Predictions of a model fitted to DFT for real and hypothetical materials:

compound, space group, case, method, remark, result
ScMo2SbO9, C2/c, H on O's site, ML-DD-RSH-CAM, further charges may be stable, (0/1-) defect level above the top of the valence band 4.37 eV
Na₂GaIO₆, "P1̄, No. 2", -, ML-r2SCAN meta-GGA, -, rigidity modulus 58 GPa
MgSnS₂, "Cm, No. 8", -, ML-r²SCAN+rVV10, -, conduction-band effective mass 0.31 m0
BaNi₂Ge, "R3̄m, No. 166", -, ML-r2SCAN meta-GGA, -, enthalpy of formation -0.37 eV per atom